Every entry in this file is a machine-learned estimate of what the listed functional would return, not a calculated or measured result. Some random noise has been added.

System: the complex formed by a substitutional beryllium impurity at the hafnium site and silver in an interstitial position (Be_Hf–Ag_i) in ferroelectric orthorhombic hafnium dioxide; functional: ML-HSE06; binding energy of the complex (> 0 is attractive) for neutral defects: 6.8 eV.
The ML-r²SCAN functional places the segregation energy (energy change on moving the dopant from inside the semiconductor to its most stable interface site) for the CaGe₂ (CaSi2 type)/Si (111) heterointerface hosting the Ge-on-Si substitution (remark: an idealized interface) at 0.0 eV.
Evaluating the trapping energy (energy released when the neutral cluster binds one more neutral interstitial) for a dopant-vacancy complex of composition Si2V in α-germanium with interstitial Pd attached with ML-HSE06 gives about 3.9 eV.
For reference, the ML-HSE06 interstitial trapping energy for the defect in diamond cubic Si (Fd-3m) made by adding interstitial Pd to a monovacancy with two P substituted in its first shell (remark: all defects neutral) is 3.5 eV.
In this work, the work of separation (relaxed, with the impurity staying on whichever surface gives the lower energy) for SnO₂ (100) covered first with B impurities at 8.8e14 cm⁻² and then with Nb (110) (remark: this method failed a lab check: a work of adhesion's change between two substrates) at the ML-r2SCAN+rVV10 level is 2.86 J/m2.
Checked the ML-HSE06 pairing energy (isolated defects minus complex) for neutral defects for a nearest-neighbor Mo(i)–Cu(Ge) pair in diamond-cubic germanium (Fd-3m, cubic) and got 2.04 eV.
The ML-r²SCAN segregation energy (dopant energy at the best interface site minus that inside the semiconductor) for the VIr₃/Si (111) interface with the Sc_i defect (remark: an idealized interface) is about -3.4 eV.
The value we adopt for the ML-HSE06 binding energy of monolayer MoTe₂ containing the W adatom and an adsorbed C atom as nearest neighbours (remark: all defects neutral) is about 0.42 eV.
Based on ML-HSE06, the pairing energy (isolated neutral defects minus neutral pair, positive if bound) for an extra W atom on the monolayer immediately neighbouring substitutional C on the S site in monolayer WS₂ is estimated at about 2.2 eV.
Next is Sn (100) on baddeleyite-type HfO₂ (001) with H at a dose of 9.5e14 cm^-2 between them (remark: not checked against measurements), where ML-r²SCAN puts the relaxed work of separation at 0.14 J/m2.
Q: What is the ML-HSE06 cluster binding energy (isolated neutral vacancy and dopants minus the neutral cluster) for the AsSe2V complex in diamond cubic Si (Fd-3m)? A: about 6.9 eV.
